Estimated by a model fitted to DFT

When OsP<sub>2</sub> (010) (Pnnm) covered by YSi (010) (Cmcm) is calculated with ML-r2SCAN+rVV10 (remark: this method failed a lab check: work of separation), the work per unit area to separate the interface into two free surfaces is 2.2 J m⁻².
When I41/amd Zr9S2(001) on P3221 CaIr2P2(10-10) is calculated with ML-r2SCAN+rVV10 (remark: this method failed a lab check: work of separation), the work per unit area to separate the interface into two free surfaces is 3.1 J m⁻².
When RbTbSe<sub>2</sub> (0001) (R-3m) covered by CdS (0001)B (P6<sub>3</sub>mc) is calculated with ML-r2SCAN+rVV10, the work per unit area to separate the interface into two free surfaces is 0.6 J m⁻².
When Na<sub>2</sub>PtO<sub>2</sub> (011) (Immm) covered by Ti<sub>2</sub>O (10-10) (P-3m1) is calculated with ML-r2SCAN+rVV10 (remark: this method failed a lab check: work of separation), the work per unit area to separate the interface into two free surfaces is 1.4 J m⁻².
We ran ML-r2SCAN+rVV10 on Nb (110) (Im-3m) covered by NbTe<sub>4</sub> (111) (P4/mcc) and found that its work per unit area to separate the interface into two free surfaces is 2.6 J m⁻².
When Pm-3m RuAl(100) on R-3 ZnTiO3(0001) is calculated with ML-r2SCAN+rVV10 (remark: this method failed a lab check: work of separation), the work per unit area to separate the interface into two free surfaces is 1.8 J m⁻².
When BaAg<sub>2</sub> (112) (Imma) covered by Ta<sub>3</sub>B<sub>2</sub> (110) (P4/mbm) is calculated with ML-r2SCAN+rVV10, the work per unit area to separate the interface into two free surfaces is 2.3 J m⁻².
We ran ML-r2SCAN+rVV10 on PtSe<sub>2</sub> (0001) (P-3m1) covered by Pd (111) (Fm-3m) and found that its work per unit area to separate the interface into two free surfaces is 1.8 J m⁻².
When V<sub>3</sub>Sb (100) (Pm-3n) covered by Ni<sub>3</sub>Si (100) (Pm-3m) is calculated with ML-r2SCAN+rVV10, the work per unit area to separate the interface into two free surfaces is 4.7 J m⁻².
We ran ML-r2SCAN+rVV10 on Nd<sub>2</sub>O<sub>2</sub>Se (0001) (P-3m1) covered by Zr<sub>2</sub>Ni (211) (I4/mcm) (remark: this method failed a lab check: work of separation) and found that its work per unit area to separate the interface into two free surfaces is 2 J m⁻².
When Ti<sub>2</sub>GaC (0001) (P6<sub>3</sub>/mmc) covered by Ni<sub>3</sub>N (11-21) (P6<sub>3</sub>22) is calculated with ML-r2SCAN+rVV10, the work per unit area to separate the interface into two free surfaces is 5.5 J m⁻².
We ran ML-r2SCAN+rVV10 on RuO<sub>2</sub> (101) (P4<sub>2</sub>/mnm) covered by Cu (100) (Fm-3m) and found that its work per unit area to separate the interface into two free surfaces is 1.9 J m⁻².
We ran ML-r2SCAN+rVV10 on Pb<sub>3</sub>O<sub>4</sub> (110) (Pbam) covered by LaPb<sub>3</sub> (111) (Pm-3m) (remark: this method failed a lab check: work of separation) and found that its work per unit area to separate the interface into two free surfaces is 1.3 J m⁻².
We ran ML-r2SCAN+rVV10 on Ge (100) (Fd-3m) covered by W<sub>2</sub>B (001) (I4/mcm) (remark: this method failed a lab check: work of separation) and found that its work per unit area to separate the interface into two free surfaces is 3.7 J m⁻².
We ran ML-r2SCAN+rVV10 on LaNi<sub>2</sub> (110) (Fd-3m) covered by LuIr<sub>2</sub> (100) (Fd-3m) and found that its work per unit area to separate the interface into two free surfaces is 3.5 J m⁻².
When Ba<sub>2</sub>PCl (0001) (R-3m) covered by ScRh<sub>3</sub> (111) (Pm-3m) is calculated with ML-r2SCAN+rVV10 (remark: this method failed a lab check: work of separation), the work per unit area to separate the interface into two free surfaces is 0.8 J m⁻².